ML-r2SCAN+rVV10 predicts that amorphous Ca0.77Hf0.17Si0.06O1.23 (remark: a learned potential made the glass) has a mass density (ρ) of 4.1 g/cm^3.
ML-HSE06 with spin–orbit coupling gives InAs/MgSe on Al0.6875Ga0.3125Sb(001) (remark: this method failed a lab check) a VBO (InAs − MgSe) of 1.6 eV.
ML-r²SCAN gives largely disordered AlHf on an Al2O3 substrate (remark: a learned potential made the glass) a work of adhesion Wad for rigid separation of 3.0 J/m^2.
ML-r2SCAN and r2SCAN+rVV10 predicts that MgBeTe2 (Pmn21) has an electronic dielectric constant of 6.0.
ML-r2SCAN with HSE06 band edges gives Ag_Ca in CaAg2S2 (P-3m1) (remark: further charges may be stable) an acceptor ionization energy (0/-1) of 0.2 eV.
ML-r2SCAN+rVV10 predicts that the monoclinic As2Te3(001)/rhombohedral NaInS2(10-14) interface (remark: this method failed a lab check) has a work of separation of 0.3 J/m^2.
ML-r²SCAN gives Gd4Si3S12 (R3c) an εs of 16.
ML-r2SCAN+rVV10 gives BaYAgSe3 (C2/m) an effective mass (holes) of 0.6 m_e.
ML-r2SCAN+rVV10 with HSE06 band edges predicts that the monoclinic Pd7Se2(001)/orthorhombic SiS2(010) interface (remark: this method failed a lab check) has an n-type SBH of 1.4 eV.
ML-r²SCAN gives La2Ce2Ti3GaNi14Pt2 (P4mm) a modulus of rigidity (G) of 52 GPa.
ML-r²SCAN gives Ti8AgZn2 (C2/m) a bulk modulus of 113 GPa.
ML-r2SCAN+rVV10 with HSE06 band edges gives Nb_Mo in α-zirconium molybdate (in the growth regime where the defect forms most readily) (remark: further charges may be stable) a formation energy for EF in the middle of the band gap of 2.1 eV.
ML-r²SCAN predicts that the (1 1 1) facet of GdPd2In (Fm-3m) has a WF of 4.1 eV.
ML-r2SCAN+rVV10 with HSE06 band edges predicts that the hexagonal Dy(10-10)/tetragonal Sr3Ti2O7(001) interface (remark: this method failed a lab check; 4f levels left out) has an n-type SBH of 0.0 eV.
ML-r²SCAN predicts that the (1 0 2) facet of BaAg2Cd (Pnma) has a WF of 2.8 eV.
ML-r²SCAN predicts that the (0 0 1) facet of GeH4Se4 (I-4) has a surface energy per unit area of 0.1 J/m^2.